Source of all values: a machine-learned model estimating the named method's output, not calculations or measurements. Some random noise has been added.

[ML-estimated HSE06] The defect-pair binding energy (all species neutral, positive for attraction) for the nearest-neighbour configuration of one C atom in place of a host O atom and O at an interstitial site in fluorite CeO2 is about 3.1 eV.
In this work, the pair binding energy for the product of an interstitial Ta atom falling into the V_O defect in wurtzite ZnO (remark: all defects neutral) at the ML-estimated HSE06 level is about 1.1 eV.
The ML-estimated HSE06 result for the pairwise binding energy of an interstitial N atom in the first coordination shell of the Si_N substitutional defect in cubic BN (remark: all defects neutral) is about 3.8 eV.
In ML-estimated HSE06, the pair dissociation energy (energy needed to split the neutral pair into isolated neutral defects) associated with a pair of adjacent defects in BAs comprising one Zr atom in place of a host B atom and interstitial Ta is 1.9 eV.
The value we adopt for the ML-estimated HSE06 association energy (energy released on pairing, with all species neutral) of the Na_La substitutional defect in the first coordination shell of interstitial Co in hexagonal La2O3 is 5.1 eV.
The ML-estimated HSE06 number for the neutral complex binding energy of a pair of adjacent defects in MoS2 (P63/mmc) comprising an extra W atom between lattice sites and Bi at a site normally held by S is 0.84 eV.
Q: What is the ML-estimated HSE06 neutral-pair binding energy (positive when the pair is more stable than its separate neutral parts) for TiO2 (I41/amd) containing a single Zr atom replacing Ti and one Cr atom in an interstitial position as nearest neighbours? A: 0.3 eV.
The short answer is that the ML-estimated HSE06 pair binding energy for cuprite Cu2O containing one Co atom in place of a host Cu atom and interstitial O as nearest neighbours (remark: all defects neutral) is 1.9 eV.
For a defect pair in Ga2O3 (C2/m) with the P_O substitutional defect next to vanadium substituting for Ga, ML-estimated HSE06 gives the association energy (energy released on pairing, with all species neutral) as 1.2 eV.
Entry for a defect pair in AlN with Te at a site normally held by N next to a single N interstitial: ML-estimated HSE06 neutral-pair binding energy (positive when the pair is more stable than its separate neutral parts) = 3.36 eV.
